Surrogate-model predictions

Formula & Space group & Case & Method & Migration barrier [eV] \\
\hline
zinc-blende BAs & - & O hopping between interstitial positions, q = -2 & surrogate HSE06 & 1.87 \\
Ga2O3 & C2/m & La migration by the vacancy mechanism, β-phase, on Ga's site, paired with a vacancy of Ga, charge -3 & ML-estimated r²SCAN & 2.28 \\
ZnS & F-43m & La migration by the vacancy mechanism, zinc-blende, on Zn's site, paired with a vacancy of Zn, charge -1 & ML-predicted r²SCAN & 1.75 \\
Si & Fd-3m & In migration by the vacancy mechanism, diamond-cubic, on Si's site, paired with a vacancy of Si, charge -2 & ML-predicted r²SCAN & 1.93 \\
rutile TiO$_2$ & - & Ta hopping between interstitial positions, q = +5 & ML-estimated r²SCAN & 1.34 \\
bcc Nb & - & migration of the Zn$_{\mathrm{Nb}}$–V$_{\mathrm{Nb}}$ pair & ML-r²SCAN & 0.97 \\
Al2O3 & R-3c & Se migration by the vacancy mechanism, corundum, on O's site, paired with a vacancy of O, charge 0 & ML-estimated r²SCAN & 4.87 \\
SiC & P63mc & Cl migration by the vacancy mechanism, 4H, on C's site, paired with a vacancy of C, charge -2 & ML-HSE06 & 3.7 \\
rock-salt MgO & - & Cl hopping between interstitial positions, q = -1 & surrogate r²SCAN & 1.44 \\
fluorite-type NiSi$_2$ & - & migration of the Ag$_{\mathrm{Ni}}$–V$_{\mathrm{Ni}}$ pair & surrogate r²SCAN & 3.45 \\
α-quartz GeO$_2$ & - & W hopping between interstitial positions, q = +4 & ML-estimated HSE06 & 1.66 \\
orthorhombic YF$_3$ & - & Zr hopping between interstitial positions, q = +2 & ML-predicted r²SCAN & 1.72 \\
zinc-blende AlAs & - & Zr hopping between interstitial positions, q = +1 & ML-HSE06 & 2.18 \\
bixbyite Sc$_2$O$_3$ & - & As hopping between interstitial positions, q = +3 & ML-estimated r²SCAN & 1.83 \\
monoclinic HfO$_2$ & - & migration of the Lu$_{\mathrm{Hf}}$–V$_{\mathrm{Hf}}$ pair, q = -5 & surrogate r²SCAN & 2.82 \\
zinc-blende CdTe & - & migration of the Re$_{\mathrm{Cd}}$–V$_{\mathrm{Cd}}$ pair, q = -1 & surrogate HSE06 & 1.73 \\
ZrO2 & P42/nmc & Al migration by the vacancy mechanism, tetragonal, on Zr's site, paired with a vacancy of Zr, charge -5 & ML-predicted r²SCAN & 2.57 \\
rutile SnO$_2$ & - & vanadium hopping between interstitial positions, q = +2 & ML-predicted r²SCAN & 0.93 \\
TaN & P-6m2 & F migration by the vacancy mechanism, WC-type, on Ta's site, paired with a vacancy of Ta & ML-estimated r²SCAN & 3.78 \\
zircon-type ZrSiO$_4$ & - & S hopping between interstitial positions, q = 0 & ML-HSE06 & 0.52 \\
β-Si$_3$N$_4$ & - & Fe hopping between interstitial positions, q = +2 & surrogate HSE06 & 0.3 \\
LaAlO3 & R-3c & Ge migration by the interstitial mechanism, rhombohedral, charge +2 & ML-r²SCAN & 1.63 \\
bulk 2H-WS$_2$ & - & Ta hopping between interstitial positions, q = +2 & estimated HSE06 & 1.42 \\
zinc-blende ZnSe & - & Ti hopping between interstitial positions, q = +4 & estimated r²SCAN & 1.7 \\